Q: What does ML-r2SCAN give for the neutral point defect Va_In in La8Bi3In4N5 (space group No. 38) (indium chemical potential at its upper limit)?
A: The ΔE_f is 0.62 eV.

Q: What does ML-RPBE give for a (111)-oriented surface of Zr2Mn6B (space group No. 225)?
A: The CO adsorption energy using the revised PBE functional of Hammer, Hansen and Nørskov is -2.03 eV.

Q: What does ML-r2SCAN give for glassy Fe46Ge17Ni37 (remark: a learned potential made the glass)?
A: The ΔE_f is -0.01 eV atom⁻¹.

Q: What does ML-r2SCAN give for BiAl3N4 (space group No. 31)?
A: The estimated band gap is 1.70 eV.

Q: What does ML-r2SCAN+rVV10 with HSE06 band edges give for R-3m CuInO2(11-20) on P212121 BaGeO3(001)?
A: The valence band offset E_v(film) − E_v(substrate) is 2.96 eV.

Q: What does ML-r2SCAN, quasi-harmonic to first order give for HoIn (space group No. 221)?
A: The r²SCAN orientation-averaged coefficient of linear thermal expansion at 300 K is 15.1 ppm/°C.

Task: estimate the ML-r2SCAN+rVV10 result for monolayer arsenene on Bi(0001).
Answer: unrelaxed work of adhesion 0.30 J/m²

Q: What does ML-r2SCAN+rVV10 give for In0.78Hf0.22O1.61 glass (remark: a learned potential made the glass)?
A: The Young's modulus of elasticity is 114 GPa.

Q: What does ML-r2SCAN+rVV10 give for a (010)-oriented surface of BaCdI4 (space group No. 13)?
A: The surface energy per unit area is 0.20 J/m².

Q: What does an ML model of a dielectric-dependent hybrid + SOC give for a KTa0.25Sb0.75O3/Ba0.5Sr0.5HfO3 heterostructure on a (001) KNb0.5Sb0.5O3 substrate (remark: this method failed a lab check)?
A: The valence band offset E_v(first layer) − E_v(second layer) is -0.29 eV.

Task: estimate the ML-r2SCAN result for a stack with a mixed oxide of gallium (50%) and yttrium (50%) between amorphous SiO2 and amorphous HfO2 at a coverage of 3.6×10¹⁴ cations/cm² (remark: a learned potential made the glass; this method failed a lab check; the HfO2 is largely crystalline).
Answer: ΔV_T -0.173 V

Q: What does ML-r2SCAN+rVV10 give for Ti2MnNiSi2 (space group P21/m)?
A: The plasma frequency ω_p is 1.80 eV.